Task: estimate the ML-r2SCAN+rVV10 result for C₄H₁₀CaN₈O₆ (P1̄).
Answer: energy of formation -0.59 eV per atom